Surrogate-model predictions

A complex of a P atom occupying a Si site and Ti replacing a C atom in 4H-SiC [P63mc] was studied in ML-estimated HSE06 (remark: shallow levels aren't counted), where its transition level above valence band (+2/+1) equals 0.33 eV.
Zr occupying one Al site paired with a single Ni interstitial at nearest-neighbour distance in α-Al2O3 was studied in ML-estimated HSE06 (remark: shallow levels aren't counted), where its transition level above valence band (-1/-2) equals 7.82 eV.
The P_Si-Mn_i pair in Si-I was studied in estimated HSE06 (remark: shallow levels aren't counted), where its transition level above valence band (+2/+1) equals 0.54 eV.
Within estimated HSE06, the Sb-on-Ga substitution immediately neighbouring the W-on-In substitution in crystalline InGaZnO4, with Ga and Zn ordered in rows (remark: shallow levels aren't counted) is found to have an energy of the +4/+3 transition above the valence band top of 2.01 eV.